These calculated values have been blurred a little, so none is exact

Formula & Symmetry & System & Method & Donor level (+/0) above E$_v$ [eV] \\
\hline
monoclinic HfO$_2$ & P2$_1$/c & F$_\text{O}$-Sc$_\text{Hf}$ pair & approximate HSE & 0.28 \\